Machine-learning estimates, not calculations

* P6/mmm BaAg₅ (101̄0) on Pm3̄m LaSn₃ (111): ML-estimated r²SCAN+rVV10 work of separation W_sep 1.31 J/m2
* Fddd TiGe₂ (111) on P6₃/mmc Ti₂GaN (0001): ML-estimated r²SCAN+rVV10 work of separation W_sep 3.8 J/m2
* P4₂/nmc ZrO₂ (101) on Pbcn Rh₂S₃ (100): ML-estimated r²SCAN+rVV10 work of separation W_sep 0.74 J/m2
* P6₃/m Ti₃Se₄ (101̄0) on Pm3̄m ThTe (111): ML-estimated r²SCAN+rVV10 work of separation W_sep 1.99 J/m2
* F-43m CdS(100) on Ibam Na3AgO2(110): ML-estimated r²SCAN+rVV10 work of separation W_sep 1.12 J/m2
* P6₃mc Ru₇B₃ (112̄0) on I4/mmm HfH₂ (112): ML-estimated r²SCAN+rVV10 work of separation W_sep 4.56 J/m2
* Fm3̄m Ca (110) on Fd3̄m Si (111): ML-estimated r²SCAN+rVV10 (remark: this method failed a lab check: work of separation) work of separation W_sep 2.55 J/m2
* I4/mmm ZrAl3(101) on Pnma LaYO3(001): ML-estimated r²SCAN+rVV10 (remark: this method failed a lab check: work of separation) work of separation W_sep 1.69 J/m2
* Im3̄m W (100) on Im3̄m Mo (110): ML-estimated r²SCAN+rVV10 work of separation W_sep 5.99 J/m2
* R3̄m Ba₃Nb₂O₈ (0001) on Pnma TcP₃ (100): ML-estimated r²SCAN+rVV10 work of separation W_sep 0.4 J/m2
* La (111)/BaWO₄ (101) interface: ML-estimated r²SCAN+rVV10 (remark: this method failed a lab check: a work of adhesion's change between two substrates) work of separation W_sep 0.86 J/m2
* I4/mmm SrGa₄ (101) on Im3̄m Ta (110): ML-estimated r²SCAN+rVV10 work of separation W_sep 3.19 J/m2
* P63/mmc Zr(0001) on P63/mmc Zr2InN(0001): ML-estimated r²SCAN+rVV10 work of separation W_sep 3.88 J/m2
* I4₁md NbP (001) on P4₂/mnm CrO₂ (101): ML-estimated r²SCAN+rVV10 work of separation W_sep 3.64 J/m2
* Fm3̄m LiH (100) on Cmc2₁ BaMgF₄ (010): ML-estimated r²SCAN+rVV10 work of separation W_sep 0.56 J/m2
* Zn (0001)/Si-ended CoSi (111) interface: ML-estimated r²SCAN+rVV10 (remark: this method has passed no lab check, and failed one on pairs that react) work of separation W_sep 2.41 J/m2